Learned estimates of DFT results for known or invented materials:

Hf5Sn3 on Cd2SeTe(001) by ML-r2SCAN with HSE06 band edges (remark: this method failed a lab check) => hole barrier 1.13 eV
interface between TiC and Si(001) by ML-r2SCAN with HSE06 band edges (remark: this method failed a lab check) => hole barrier 0.78 eV
interface between VCoSi and CdS(0001) by ML-r2SCAN with HSE06 band edges (remark: this method failed a lab check) => hole barrier 2.23 eV
interface between Nb4N5 and InAlAs2(110) by ML-r2SCAN with HSE06 band edges (remark: this method failed a lab check) => hole barrier 0.79 eV
interface between Nb3Ge and 3C-SiC(001) by ML-r2SCAN with HSE06 band edges (remark: this method failed a lab check) => hole barrier 1.84 eV
interface between WP2 and AlN(0001) by ML-r2SCAN with HSE06 band edges (remark: this method failed a lab check) => hole barrier 3.23 eV
interface between Ta5As4 and Si(111), with C segregation by ML-r2SCAN with HSE06 band edges (remark: this method failed a lab check) => hole barrier 0.61 eV
interface between Y2C and AlSb(001) by ML-r2SCAN with HSE06 band edges (remark: this method failed a lab check) => hole barrier 0.99 eV
interface between Ta3Sb and H-terminated diamond(001) by ML-r2SCAN with HSE06 band edges (remark: this method failed a lab check) => hole barrier 0.31 eV
VRh3 on SiGe(110) by ML-r2SCAN with HSE06 band edges (remark: this method failed a lab check) => hole barrier 0.23 eV
MnSi on ZnTe(001) by ML-r2SCAN with HSE06 band edges (remark: this method failed a lab check) => hole barrier 0.67 eV
AuPb2 on Si(001), with segregated Pd by ML-r2SCAN with HSE06 band edges (remark: this method failed a lab check) => hole barrier 0.45 eV
interface between Hf5Si3 and β-Ga2O3(100) by ML-r2SCAN with HSE06 band edges (remark: this method failed a lab check) => hole barrier 4.08 eV
interface between NbPd3 and InGaAs2(001) by ML-r2SCAN with HSE06 band edges (remark: this method failed a lab check) => hole barrier 0.50 eV
interface between NbIr3 and c-BN(110) by ML-r2SCAN with HSE06 band edges (remark: this method failed a lab check) => hole barrier 2.62 eV
interface between Ta5B6 and c-BN(110) by ML-r2SCAN with HSE06 band edges (remark: this method failed a lab check) => hole barrier 2.80 eV